{"formula": "CrMnRuSn", "sg": "F-43m", "xc": "ML-r2SCAN", "energy of formation [eV/atom]": -0.1}
{"formula": "pyrite-type PtAs2(100)/orthorhombic GeSe(001) interface", "xc": "ML-r²SCAN+rVV10 with HSE06 band edges", "valence offset (film less substrate) [eV]": -0.1}
{"formula": "ZnRu2Pt2", "sg": "P-62m", "xc": "ML-r2SCAN", "predicted band gap [eV]": 0.0}
{"formula": "Ce(111) on BaO(001) (rock salt structure)", "xc": "ML-r²SCAN+rVV10", "remark": "this method failed a lab check", "work of separation [J/m²]": 1.0}
{"formula": "interface of In0.0625Ga0.9375As0.5Sb0.5 with Al0.4375In0.5625P, coherently strained to (001)-oriented In0.125Al0.875As", "xc": "ML-HSE06 + spin-orbit coupling", "remark": "this method failed a lab check", "electron barrier from the first layer into the second [eV]": 0.1}
{"formula": "CoAg5", "sg": "C2/m", "xc": "ML-r2SCAN", "energy of formation [eV/atom]": 0.2}
{"formula": "HfSe5", "sg": "Cmcm", "case": "Hf and Se on each other's sites, charge: 0", "xc": "ML-r²SCAN+rVV10", "energy to exchange two nearby atoms [eV]": 3.0}
{"formula": "NiMnCaGe2", "sg": "P4/nmm", "xc": "ML-r2SCAN", "bulk modulus [GPa]": 85}
{"formula": "Si16Sn16BiAs31", "sg": "Fmm2", "xc": "ML-HSEsol", "energy of formation [eV/atom]": -0.1}
{"formula": "Np2Sr3C6N4", "sg": "P2_1/m", "xc": "ML-HSE06", "predicted band gap [eV]": 1.7}
{"formula": "PtCa8Ge15O40", "sg": "Pm", "xc": "ML-r2SCAN", "electronic permittivity by r2SCAN": 3.9}
{"formula": "MnZn2MgTe4", "sg": "Pmm2", "xc": "ML-r²SCAN+rVV10", "hole mass [m_e]": 0.9}
{"formula": "AcPb2IBrF5", "sg": "C2", "xc": "ML-r²SCAN+rVV10", "remark": "without LO-TO splitting", "top optical phonon [cm-1]": 375}
{"formula": "Co2BaCaF8", "sg": "Cmmm", "xc": "ML-r²SCAN+U", "remark": "without LO-TO splitting", "top optical phonon [cm-1]": 476}
{"formula": "(NH4)2Mg(SBa4)2·6H2O", "sg": "P2_1/c", "xc": "ML-HSE06", "predicted band gap [eV]": 4.4}
{"formula": "Cu3Au-type HfIr3(111) deposited on tetragonal Ag2BaGeS4(100)", "xc": "ML-r²SCAN+rVV10", "remark": "this method failed a lab check", "work of separation [J/m²]": 2.1}